Learned estimates of DFT results for possibly hypothetical materials (not calculations):

Calculations on BeTlZn3GaTe6 [I-42m] with ML-r²SCAN yield a bulk modulus B0 of 42.1 GPa.
Calculations on ZnRuIn2ScO7 [P6_3mc] with ML-r²SCAN+U yield a bulk modulus B0 of 176 GPa.
With ML-PBEsol, we obtain for La2ScTe [I4_1/amd] a bulk modulus B0 of 49.0 GPa.
With ML-r²SCAN, we obtain for Hf5Pb2C3 [R-3m] a bulk modulus B0 of 151 GPa.
With ML-r²SCAN, we obtain for Co24Ni5 [I-43m] a bulk modulus B0 of 212 GPa.
Calculations on V2Cr2C3 [P4/mmm] with ML-r²SCAN yield a bulk modulus B0 of 228 GPa.
Calculations on CaY3Mg4 [P4/mmm] with ML-r²SCAN yield a bulk modulus B0 of 38.9 GPa.
With ML-r²SCAN, we obtain for Ca3Y28Hf3N30O3 [P222] a bulk modulus B0 of 167 GPa.
Calculations on LaNdZr3WN8 [P-1] with ML-r²SCAN yield a bulk modulus B0 of 148 GPa.
With ML-r²SCAN, we obtain for Rh26Pt5AuSnGe30B [Pm] a bulk modulus B0 of 171 GPa.
With ML-r²SCAN, we obtain for PrNiBi [F-43m] a bulk modulus B0 of 80 GPa.
With ML-r²SCAN, we obtain for PrSmCo10P7 [P2_1] a bulk modulus B0 of 187 GPa.
With ML-r²SCAN+rVV10, we obtain for P22Na16N2O2 [P-1] a bulk modulus B0 of 28.7 GPa.
Calculations on VPt2 [Immm] with ML-r²SCAN+rVV10 yield a bulk modulus B0 of 258 GPa.
Calculations on Ti2SbO2 [I4/mmm] with ML-r²SCAN yield a bulk modulus B0 of 128 GPa.
Calculations on LiTmS2 [R-3m] with ML-r²SCAN+rVV10 yield a bulk modulus B0 of 56 GPa.